amorphous Si0.7Ca0.3O1.7 on monolayer WS2
functional: ML-r2SCAN with hybrid band edges
remark: a learned potential made the glass; this method failed a lab check
conduction band offset (CBO, the insulator relative to the semiconductor): 2.6 eV

single-layer MoS2 channel with an amorphous Nb0.7Si0.3O2.35 dielectric
functional: ML-r2SCAN with hybrid band edges
remark: a learned potential made the glass; this method failed a lab check
conduction band offset (CBO, the insulator relative to the semiconductor): 0.5 eV